A fitted model's guesses for materials that may not exist (not first-principles results):

monoclinic Sr2PdScO6 (P21/c, monoclinic)
functional: ML-DFT-r2SCAN
interband ε2 averaged over 800–2500 nm: 2.4

Ca2Co3AgSn4 (P-4m2)
functional: ML-DFT-r2SCAN
633 nm reflectance: 52.8 %

tetragonal CaZrN2 (P4/nmm, tetragonal)
functional: ML-DD-r2SCANH with spin-orbit coupling
DD-r²SCANH Eg(min. direct) − Eg(fundamental): 0.008 eV

monoclinic AsMnF5 (C2/c, monoclinic)
functional: ML-r2SCAN+U and HSE06
IR intensity of the most intense mode: 590 km/mol

rhombohedral BiMg2AsO6 (R3, rhombohedral)
functional: ML-DFT-r2SCAN
electron polaron binding energy Ep: 152 meV

tetragonal Y2PdCo8 (P4/mmm, tetragonal)
functional: ML-DFT (LDA)
mass per unit volume: 8.48 g/cm3

MgMn2Se3 (P63/mcm)
functional: ML-DFT-r2SCAN
αe: 19.9 Å³ per formula unit

tetragonal Sn2ReO6 (P42/mnm, tetragonal)
functional: ML-r2SCAN+U
vibrational Helmholtz energy A_vib at 1000 K: -197 meV atom⁻¹